Learned estimates of DFT results for possibly hypothetical materials (not calculations).

When a (111)-oriented RhSc3HoSe2 surface (P4/mmm) is calculated with ML-r2SCAN meta-GGA, the surface energy per unit area is 0.9 J/m2. We ran ML-r2SCAN meta-GGA on the (100) surface of Mn2Co2Ru2SnGe (P-4m2) and found that its surface energy per unit area is 1.9 J/m2. When a (110)-oriented Nb5ScC6 surface (P4/mmm) is calculated with ML-r2SCAN meta-GGA, the surface energy per unit area is 1.5 J/m2. When a (120)-oriented Ba3Zn22Si3Au11 surface (Pmn21) is calculated with ML-r2SCAN meta-GGA, the surface energy per unit area is 0.9 J/m2.